Output of a DFT surrogate for materials that may not exist (not first-principles results):

We ran ML-r2SCAN+rVV10 on the (001) surface of C13H22N2O [P-1] and found that its surface energy is 0.11 J/m². When the (100) surface plane of NaTi2InAsSe4 [C2] is calculated with ML-r2SCAN+D4, the surface energy is 0.33 J/m².